Machine-learning estimates, not calculations

According to ML-estimated r2SCAN+rVV10, HoTl(110) grown on FeSn(20-21) has a W_sep of 2.05 J/m2. At the ML-estimated r2SCAN+rVV10 level, LaMg2(111) grown on MgPSe3(0001) (remark: this method failed a lab check: work of separation) shows a W_sep of 2.33 J/m2. According to ML-estimated r2SCAN+rVV10, PtGe2(110) grown on Ag(100) has a W_sep of 1.57 J/m2. At the ML-estimated r2SCAN+rVV10 level, Ni(001)/IrO2(100) (rutile type) (remark: this method has passed no lab check, and failed one on pairs that react) shows a W_sep of 3.46 J/m2. According to ML-estimated r2SCAN+rVV10, TaTe4(100) grown on GdVO4(100) (remark: this method failed a lab check: work of separation) has a W_sep of 0.41 J/m2. At the ML-estimated r2SCAN+rVV10 level, Ni2Ge(101) grown on Ti3B4(001) shows a W_sep of 3.85 J/m2. At the ML-estimated r2SCAN+rVV10 level, Hf3Ge(100) grown on SrTiN2(001) (remark: this method failed a lab check: work of separation) shows a W_sep of 2.12 J/m2. At the ML-estimated r2SCAN+rVV10 level, YI3(0001) grown on RbLaSe2(0001) shows a W_sep of 0.15 J/m2. According to ML-estimated r2SCAN+rVV10, HoTl(100) grown on LaPb3(100) has a W_sep of 2.02 J/m2. According to ML-estimated r2SCAN+rVV10, P-6m2 NbN(10-10) on R-3m Pt2Te3(0001) has a W_sep of 0.4 J/m2. At the ML-estimated r2SCAN+rVV10 level, Nb5Si3(110) grown on Hf3AlN(001) shows a W_sep of 3.53 J/m2. At the ML-estimated r2SCAN+rVV10 level, HoTl(111) grown on Au(100) shows a W_sep of 2.84 J/m2. At the ML-estimated r2SCAN+rVV10 level, ErMg(111) grown on Li(110) shows a W_sep of 1.54 J/m2. According to ML-estimated r2SCAN+rVV10, MnPd(110) grown on VNi3(001) has a W_sep of 4.14 J/m2. At the ML-estimated r2SCAN+rVV10 level, Zr3GeO8(101) grown on CaSO4(001) shows a W_sep of 1.19 J/m2. According to ML-estimated r2SCAN+rVV10, ScGe(111) grown on Na(110) has a W_sep of 0.86 J/m2. According to ML-estimated r2SCAN+rVV10, WC(10-11) grown on Pt3Ge(112) has a W_sep of 4.22 J/m2. According to ML-estimated r2SCAN+rVV10, CrB4(100) grown on PtGe(001) has a W_sep of 3.46 J/m2. At the ML-estimated r2SCAN+rVV10 level, YNi2(110) grown on TlF(100) (remark: this method failed a lab check: work of separation) shows a W_sep of 1.18 J/m2. According to ML-estimated r2SCAN+rVV10, Ba(110) on ScN(001) (rock salt structure) (remark: this method failed its lab check) has a W_sep of 0.66 J/m2. At the ML-estimated r2SCAN+rVV10 level, tetragonal BaTiO3(110) grown on Ba3As14(010) shows a W_sep of 0.7 J/m2. At the ML-estimated r2SCAN+rVV10 level, NbC(100) grown on CeO2(110) (remark: this method failed a lab check: work of separation) shows a W_sep of 1.59 J/m2. According to ML-estimated r2SCAN+rVV10, CaIn2P2(10-12) grown on ZnO2H2(010) has a W_sep of 1.08 J/m2. According to ML-estimated r2SCAN+rVV10, Cu3TaS4(110) grown on Sr2Ta2O7(010) has a W_sep of 0.72 J/m2. At the ML-estimated r2SCAN+rVV10 level, Re(10-10) grown on MgAg(111) shows a W_sep of 2.89 J/m2. According to ML-estimated r2SCAN+rVV10, LaGa2(10-12) grown on Au(111) has a W_sep of 2.35 J/m2. At the ML-estimated r2SCAN+rVV10 level, RbNdO2(0001) grown on B6As(0001) shows a W_sep of 0.62 J/m2. At the ML-estimated r2SCAN+rVV10 level, CaI2(0001) grown on Rb2PtCl6(111) shows a W_sep of 0.16 J/m2. According to ML-estimated r2SCAN+rVV10, PdTe2(0001) grown on LaSn3(111) has a W_sep of 1.09 J/m2. According to ML-estimated r2SCAN+rVV10, YbHg(110) grown on YF3(010) (remark: this method failed a lab check: work of separation) has a W_sep of 0.85 J/m2. At the ML-estimated r2SCAN+rVV10 level, NiB(010) grown on Ti3Al(0001) shows a W_sep of 3.96 J/m2. According to ML-estimated r2SCAN+rVV10, TiC(100) grown on Sr3GeO(010) (remark: this method failed a lab check: work of separation) has a W_sep of 1.24 J/m2.